Approximate values: calculated results with some random noise added.

Modelling P in place of N at the interface of Al0.25Ga0.75N on GaN(0001) (2.85×10¹⁴ per cm²) with approximate r2SCAN, one finds that the segregation energy E$_{seg}$ from the GaN interior is -0.08 eV.
Note on the Ge/Si(111) heterostructure with an interfacial Ge or Si atom replaced by In (1.95×10¹⁴/cm²): E$_{seg}$ (from bulk Si) with approximate HSE06 is -0.41 eV.
In this work, the E$_{form}$(vacancy) for vacancy-assisted diffusion of substitutional Ta on Cu sites in Cu at the approximate r2SCAN level is 0.89 eV.
For S_As at the Al$_{0.5}$Ga$_{0.5}$As/GaAs(001) interface (0.78×10¹⁴/cm²), we find the approximate r2SCAN segregation energy E$_{seg}$ from the Al$_{0.5}$Ga$_{0.5}$As interior to be about 0.01 eV.
The approximate r2SCAN with HSE06 band edges value of the electron injection barrier for IrTe$_{2}$/Si(100) (remark: this method failed its lab check) is about 0.89 eV.
The approximate r2SCAN number for the metastable trap level E$_{t}$ − E$_{v}$ (−/2−) of Si incorporated on the La sublattice paired with Zr incorporated on the La sublattice in hexagonal La$_{2}$O$_{3}$ (remark: the host may rearrange around Si_La–Zr_La(-2)) is 4.1 eV.
For a system consisting of cubic SrF$_{2}$(110) on a tetragonal BaTiO$_{3}$(110) substrate, the approximate r2SCAN+rVV10 work of separation W$_{sep}$ is about 0.3 J/m².
Note on Al on Si's site next to Hf on Si's site in beta-Si3N4 (P63/m): binding energy (($\mathrm{Al_{Si}}$-$\mathrm{Hf_{Si}}$)$^{0}$ formed from $\mathrm{Al_{Si}}^{0}$ + $\mathrm{Hf_{Si}}^{0}$, isolated defects minus complex) with approximate r2SCAN is 0.06 eV.
The VBO (arsenene − LaOBr) obtained with approximate r2SCAN+rVV10 with HSE06 band edges for 1L-LaOBr/1L-arsenene (remark: this method failed a lab check: barrier for holes) is 2.74 eV.
